Output of a DFT surrogate:

We ran ML-r²SCAN on K3GdF6 (No. 14) and found that its electronic permittivity by r2SCAN is 1.97. We ran ML-r²SCAN on K2Ca3Mg2H12 (R-3m) and found that its electronic permittivity by r2SCAN is 3.50. We ran ML-HSE on CsMnAs (No. 129) and found that its electronic permittivity is 6.97. We ran ML-HSE on Li2Mg2Te3 (No. 63) and found that its electronic permittivity is 4.90. When Rb5Ag6H9F20 (No. 164) is calculated with ML-HSE, the electronic permittivity is 2.23. We ran ML-r²SCAN on SrTi2In2AsO7 (P21) and found that its electronic permittivity by r2SCAN is 5.66. When NaTaCu2SiTe2Se4 (No. 4) is calculated with ML-r²SCAN, the electronic permittivity by r2SCAN is 6.25. When Ba8V2In4Se13S4 (No. 127) is calculated with ML-r2SCAN and r2SCAN+rVV10, the electronic permittivity is 6.06. When Sn3W3O5F14 (No. 79) is calculated with ML-r²SCAN, the electronic permittivity by r2SCAN is 3.21. We ran ML-HSE on LiAlMo4O8 (No. 186) and found that its electronic permittivity is 5.36. We ran ML-r²SCAN on Hf3MoN6 (No. 62) and found that its electronic permittivity is 10.1. We ran ML-r²SCAN on Zn7PdIn16O32 (No. 215) and found that its electronic permittivity by r2SCAN is 4.48. We ran ML-r2SCAN and r2SCAN+rVV10 on KZnAg2C2N (No. 2) and found that its electronic permittivity is 4.84. We ran ML-r2SCAN+U and HSE06 on CsBa9Fe9Mo5O38 (No. 14) and found that its electronic permittivity is 4.75. We ran ML-r²SCAN on Mg4TaNbO9 (No. 2) and found that its electronic permittivity is 3.97. When CdTiO3 (R-3) is calculated with ML-HSE06, on the structure from r2SCAN+U, the electronic permittivity is 4.74. We ran ML-HSE on Mg8Mn9Cu3Bi4O24 (No. 167) and found that its electronic permittivity is 5.04. When CrInWO6 (No. 102) is calculated with ML-r2SCAN+U and HSE06, the electronic permittivity is 5.13. We ran ML-r²SCAN on MgAlInGa6Hg6S19 (No. 146) and found that its electronic permittivity is 6.07. We ran ML-r2SCAN and r2SCAN+rVV10 on KCl (Pm-3m) and found that its electronic permittivity is 2.54. When (H3O)CaF3 (Pnma) is calculated with ML-HSE, the electronic permittivity is 2.07. We ran ML-r²SCAN on LiSiFeO4 (No. 7) and found that its electronic permittivity by r2SCAN is 3.11. We ran ML-HSE on PbMnCl5 (No. 15) and found that its electronic permittivity is 4.40. When BeGaAsTe (I212121) is calculated with ML-HSE, the electronic permittivity is 8.8.